Surrogate-model predictions

ML-r²SCAN+rVV10 run on MoSi2(001) (I4/mmm)/MgAg(100) (Pm-3m) interface finished: interfacial work of separation = 2.76 J m⁻²
ML-r²SCAN+rVV10 run on Ti(10-10) (P63/mmc)/TaN(11-20) (P-62m) interface finished: interfacial work of separation = 5.06 J m⁻²
ML-r²SCAN+rVV10 run on Zr(0001) on Nb2C(01−11) (anti-CdI2 structure) (remark: this method has passed no lab check, and failed one on pairs that react) finished: interfacial work of separation = 4.02 J m⁻²
ML-r²SCAN+rVV10 run on TbHg(110) (Pm-3m)/TiC(100) (Fm-3m) interface finished: interfacial work of separation = 2.34 J m⁻²